Surrogate-model predictions

- Mo2C (101) (Pbcn) on top of PdCoO2 (01-12) (R-3m): surrogate r2SCAN+rVV10 W_sep 2.97 J/m^2
- LaAsTe (001) (Pnma) on top of Th2N2Te (102) (I4/mmm): surrogate r2SCAN+rVV10 W_sep 1.12 J/m^2
- Fm-3m TiN(100) on Pnma BaI2(100): surrogate r2SCAN+rVV10 (remark: this method failed a lab check: work of separation) W_sep 0.37 J/m^2
- Al4C3 (0001) (R-3m) on top of CdCl2 (0001) (R-3m): surrogate r2SCAN+rVV10 W_sep 0.27 J/m^2
- Ag (110) (Fm-3m) on top of RuSb2 (010) (Pnnm): surrogate r2SCAN+rVV10 (remark: this method failed a lab check: work of separation) W_sep 1.57 J/m^2
- Cd (10-11) (P63/mmc) on top of Tm (0001) (P63/mmc): surrogate r2SCAN+rVV10 W_sep 2.31 J/m^2
- Pt2Si (100) (I4/mmm) on top of CaCd2Sb2 (0001) (P-3m1): surrogate r2SCAN+rVV10 (remark: this method failed a lab check: work of separation) W_sep 1.51 J/m^2
- Co (10-10) (P63/mmc) on top of TmIn3 (100) (Pm-3m): surrogate r2SCAN+rVV10 W_sep 2.74 J/m^2
- I4/mmm Bi2O2Te(112) on P-3m1 Nd2O3(01-11): surrogate r2SCAN+rVV10 W_sep 0.93 J/m^2
- Hf2Te (001) (C2/m) on top of BaMg2Bi2 (10-11) (P-3m1): surrogate r2SCAN+rVV10 (remark: this method failed a lab check: work of separation) W_sep 0.65 J/m^2
- P6222 NbGe2(0001) on Pm-3m ScPt3(111): surrogate r2SCAN+rVV10 W_sep 3.79 J/m^2
- TiAl (101)/HfC (001): surrogate r2SCAN+rVV10 (remark: this method has passed no lab check, and failed one on pairs that react) W_sep 2.5 J/m^2
- NbN (10-11) (P-6m2) on top of SrTiO3 (100) (Pm-3m): surrogate r2SCAN+rVV10 (remark: this method failed a lab check: work of separation) W_sep 3.17 J/m^2
- AuSn (0001) (P63/mmc) on top of TaN (11-20) (P-62m): surrogate r2SCAN+rVV10 W_sep 1.16 J/m^2
- Imm2 Cu2SnTe3(010) on R-3m Ca2PI(0001): surrogate r2SCAN+rVV10 (remark: this method failed a lab check: work of separation) W_sep 0.17 J/m^2
- Immm V3B4(001) on F-43m InAs(110): surrogate r2SCAN+rVV10 (remark: this method failed a lab check: work of separation) W_sep 2.64 J/m^2